Estimated by a model fitted to DFT

With surrogate r²SCAN+rVV10, we obtain for orthorhombic Ti9Se2(100) grown on cubic LaNi2(100) a work of separation of 3.36 J/m^2.
With surrogate r²SCAN+rVV10, we obtain for orthorhombic SrSn(010) grown on hexagonal Zr(10-10) a work of separation of 1.77 J/m^2.
Calculations on Pnma IrGe(011) on R-3 La4Ti3O12(10-14) with surrogate r²SCAN+rVV10 (remark: this method failed a lab check: work of separation) yield a work of separation of 1.03 J/m^2.
With surrogate r²SCAN+rVV10, we obtain for P-62m Pd2Si(0001) on P63/mcm Ti5Si3(0001) a work of separation of 3.71 J/m^2.